Neural-network predictions for materials that may not exist (not simulated directly):

Na2MgZrS4 (111) in P2/m by ML-r2SCAN → VBM depth below vacuum 5.48 eV